Machine-learning estimates, not calculations

- diamond-cubic germanium (Fd-3m, no. 227), substitutional phosphorus complexed with a vanadium interstitial defect: ML-estimated HSE06 binding energy (positive if they attract) (Fermi level at the valence band's top) -0.42 eV
- corundum (Al2O3), complex of a P_O substitution and a Cr_i interstitial: estimated HSE06 (remark: shallow levels aren't counted) +2/+1 thermodynamic level (from VBM) 2.83 eV
- hexagonal La2O3 (P-3m1), B replacing a La atom next to substitutional Lu on the La sublattice: estimated HSE06 (remark: shallow levels aren't counted) (-2/-3) level measured from the valence band maximum 5.14 eV
- wurtzite AlN (P63mc), nearest-neighbor pair of S on the N site and Mn at an Al site: ML-predicted HSE06 binding energy of the complex formed via Mn_Al(0) + S_N(+1) → Mn_Al–S_N(+1) 0.52 eV
- diamond cubic Si (Fd-3m), nearest-neighbor pair of interstitial lithium and an As_Si substitution: ML-HSE06 binding energy (positive if they attract) (As_Si(+1) + Li_i(+1) → As_Si–Li_i(+2)) -0.47 eV
- zinc-blende GaAs, Ca on the Ga sublattice and one Be atom in place of a host Ga atom on neighbouring sites: ML-predicted HSE06 complex binding energy with E_F at mid-gap -0.17 eV
- ZrSiO4 (I41/amd), In migration by the interstitial mechanism, zircon-type, charge +1: ML-HSE06 migration barrier 0.22 eV
- In2O3 (Ia-3), Cl migration by the interstitial mechanism, bixbyite, charge +3: estimated r2SCAN kinetic barrier to long-range diffusion 1.65 eV
- monoclinic HfO2 (P21/c), V_Hf vacancy next to interstitial N: ML-HSE06 binding energy of the pair in charge state -7 -1.14 eV
- 4H-SiC, nearest-neighbor pair of O at a C site and Ga at a C site: ML-estimated HSE06 (remark: shallow levels aren't counted) transition level above valence band (+2/+1) 0.34 eV
- zinc-blende ZnSe, +1 state of Sc on interstitial sites: surrogate r2SCAN migration barrier 1.17 eV
- α-quartz SiO2, one C atom in place of a host O atom as a nearest neighbour of Se on the O sublattice: ML-predicted HSE06 binding energy when E_F lies at the conduction band's bottom 1.22 eV